Surrogate-model predictions

- Pm-3m YbPd(111) on P-3m1 Ge2As2Te5(0001): ML-r²SCAN+rVV10 (remark: this method failed a lab check: work of separation) interface separation energy 1.6 J m⁻²
- Zr3Te (110)/In (101) interface: ML-r²SCAN+rVV10 interface separation energy 3.1 J m⁻²